Estimated by a model fitted to DFT

We ran estimated r2SCAN+rVV10 on the TiAl (110) (P4/mmm)/TbMg (100) (Pm-3m) interface and found that its interface separation energy is 2.4 J/m^2. We ran estimated r2SCAN+rVV10 on P213 PtAl(111) on Fd-3m Ge(111) (remark: this method failed a lab check: work of separation) and found that its interface separation energy is 2.8 J/m^2. We ran estimated r2SCAN+rVV10 on C2/m Pt3Si(110) on P63/mmc Zr(0001) and found that its interface separation energy is 5.1 J/m^2. When the Ir4Si5 (100) (P21/m)/Pm (0001) (P63/mmc) interface is calculated with estimated r2SCAN+rVV10, the interface separation energy is 3.5 J/m^2. When Pm-3m YbPd(111) on Im-3m Nb(110) is calculated with estimated r2SCAN+rVV10, the interface separation energy is 3.1 J/m^2. We ran estimated r2SCAN+rVV10 on the ScAl3 (110) (Pm-3m)/SrTiO3 (100) (Pm-3m) interface (remark: this method failed a lab check: work of separation) and found that its interface separation energy is 2.1 J/m^2. We ran estimated r2SCAN+rVV10 on P21/c Pd7Se2(100) on Fm-3m Cu(100) and found that its interface separation energy is 2.9 J/m^2. When the NiSi2 (111) (Fm-3m)/BAs (110) (F-43m) interface is calculated with estimated r2SCAN+rVV10 (remark: this method failed a lab check: work of separation), the interface separation energy is 1.7 J/m^2.